Output of a DFT surrogate for materials that may not exist (not calculations)

[ML-r2SCAN meta-GGA] ScVPt₂ (Pmma): density of states at the Fermi level with spin-orbit coupling = 0.509 per eV per atom
[ML-r2SCAN meta-GGA] CaCoNiSn (F-43m): density of states at the Fermi level with spin-orbit coupling = 0.367 per eV per atom
[ML-r2SCAN meta-GGA] NiCu₇ (Fm-3m): density of states at the Fermi level with spin-orbit coupling = 0.315 per eV per atom
[ML-r2SCAN meta-GGA] Sc5Pt3 (P63/mcm): density of states at the Fermi level with spin-orbit coupling = 0.87 per eV per atom